{"formula": "Rh₆PtFe₆ZnAl₂", "sg": "P-4, no. 81", "xc": "ML-r²SCAN", "minimum unscreened plasma frequency [eV]": 4.1}
{"formula": "Co(CH4V2S)2(SCV)2", "sg": "P-1", "xc": "ML-r²SCAN+rVV10", "stiffness coefficient c12 [GPa]": 34}